Estimated by a model fitted to DFT

1. orthorhombic GeSe (001)/rhombohedral KLaO2 (10-14) interface: surrogate r2SCAN+rVV10 work per unit area to separate the interface into two free surfaces 0.7 J/m2
2. Ag (111)/PdSi (111) stack: surrogate r2SCAN+rVV10 (remark: this method has passed no lab check, and failed one on pairs that react) reversible work per unit area to separate the interface into two free surfaces 2.1 J/m2